Properties predicted by machine learning.

1. bilayer CuBiP2Se6: ML-r2SCAN+rVV10 (remark: this method failed a lab check) work of adhesion (W_ad) 0.271 J m⁻²
2. OsBi2O6 (#136): ML-HSE06 estimated band-gap energy 0.12 eV
3. amorphous Ge16Al6As78: an ML model of a learned potential ρ_mass 4.56 g/cm3
4. Zr2CN2F6 (#127): ML-r2SCAN estimated band-gap energy 3.26 eV